Surrogate-model predictions

ML-estimated HSE06 predicts that Ca substituting for Si paired with a Te atom occupying an O site in α-quartz SiO2 (space group P3221) (remark: shallow levels aren't counted) has a +3/+2 charge-state transition energy above the VBM of 1.15 eV.